Estimates, from a fitted model

The ML-estimated enthalpy of formation from the elements of Ca4Te2As5 is of order -1.06 eV/atom.

The ML-estimated Vickers hardness H_V of Cu4InP8 is of order 7.4 GPa.

The ML-estimated band-gap energy of CsSmSeO is of order 3.2 eV.

The ML-estimated Debye temperature of CeCoP4 is of order 463 K.

The ML-estimated melting point of In5Ga3 is of order 359 kelvin.

The ML-estimated incompressibility of RbCoO2 is of order 53 GPa.

The ML-estimated thermal conductivity of Na9In3Al3Se12As is of order 1.21 W/(m K).

The ML-estimated enthalpy of formation from the elements of ErFO is of order -4.23 eV/atom.

The ML-estimated volume per atom V₀ of Sn3H6PdC4Cl is of order 14.82 Å³/atom.

The ML-estimated band-gap energy of FeCo2(AsO4)2 is of order 3.1 eV.

The ML-estimated band-gap energy of Sr2GdInSe5 is of order 2.3 eV.

The ML-estimated band-gap energy of Pnma CuS2F is of order 1.4 eV.